formula, theory, remark, unrelaxed work of adhesion [J/m^2]
crystalline WLa on amorphous HfSiO4 with 7 O/nm² between them, ML-DFT-r2SCAN, a learned potential made the glass, 2.27